Estimates for ideal, clean interfaces

formula  theory  remark  interface separation energy [J/m^2]
Fm-3m LaS(100) on P63mc CdS(10-10)  ML-r²SCAN+rVV10  this method failed a lab check: work of separation  0.97
F-43m ZnS(111)B on R-3 CrBr3(0001)  ML-r²SCAN+rVV10  -  0.36
tetragonal copper dialuminide (211)/cubic BaMoO3 (111) junction  ML-r²SCAN+rVV10  -  2.41
cubic Cu3Au (100)/hexagonal molybdenum ditelluride (0001) junction  ML-r²SCAN+rVV10  this method failed a lab check: work of separation  1.15
cubic tantalum carbide (100)/tetragonal Cu2HgSiTe4 (001) junction  ML-r²SCAN+rVV10  this method failed a lab check: work of separation  1.11
body-centered cubic sodium (100)/cubic indium arsenide (110) junction  ML-r²SCAN+rVV10  this method failed a lab check: work of separation  1
hexagonal Zr3Al3C5 (0001)/tetragonal TaRu (110) junction  ML-r²SCAN+rVV10  -  3.47
Fm-3m AgBr(100) on I4/mmm Ca4As2O(001)  ML-r²SCAN+rVV10  -  1.04
cubic Co2MnGa (110)/cubic copper niobium selenide (110) junction  ML-r²SCAN+rVV10  this method failed a lab check: work of separation  1.5
CrSi2-type tantalum digermanide (10-10)/trigonal silica (10-11) junction  ML-r²SCAN+rVV10  this method failed a lab check: work of separation  2.4
FeB-type titanium monoboride (101)/tetragonal Cr5B3 (112) junction  ML-r²SCAN+rVV10  -  6
tetragonal Bi2OS2 (001)/tetragonal indium sulfide (001) junction  ML-r²SCAN+rVV10  -  0.59
Pm-3m YPt3(111) on P63/mmc Pt2B(10-10)  ML-r²SCAN+rVV10  -  3.67
cubic ruthenium aluminide (111)/tetragonal tin (110) junction  ML-r²SCAN+rVV10  -  3.74
cubic trimolybdenum silicide (100)/tetragonal CoPt (100) junction  ML-r²SCAN+rVV10  -  4.52
Pm-3m HfRu(111) on Fd-3m LuRh2(111)  ML-r²SCAN+rVV10  -  4.05